Estimates, from a fitted model

# ML-estimated band gap energy [eV]; ML-estimated melting point [K]; ML-estimated enthalpy of formation from the elements [eV/at.]; ML-estimated Debye temperature Θ_D [kelvin]
Ba3Er2Se5Cl2: 2.60 1600 -2.36 210
AgBiTe0.128Se1.472S0.2O0.2 (No. 225): 0.59 1000 -0.33 170
CrSr0.02Pb1.98O5: 2.33 1200 -1.53 210
Cs2Pb2I0.1Br2.9Cl3: 2.55 790 -1.54 130
As0.15Er2.85Mg0.5GeS7: 2.46 1500 -1.71 300
InCoS (No. 14): 0.50 1200 -0.45 330
KInGe2.95Si0.05Se8: 2.18 900 -0.57 180
Li2HgSe2(H2O)2: 2.34 660 -0.92 210
InS0.95O0.05: 1.87 1100 -0.71 210
BaF1.6Br0.4: 7.75 1400 -3.91 260
Fe1.88Ga0.12O3: 2.24 1700 -1.73 570
Ba0.06Ca0.94TiO3: 3.33 2100 -3.46 620
Ca5B3S9F: 3.50 1300 -1.74 340
Sn0.95Cd0.05O2: 3.82 2000 -1.96 530
Mn0.2Zn0.8SiN2: 3.93 1800 -1.01 680
PrSbO3 (Pnma): 2.97 1500 -2.68 320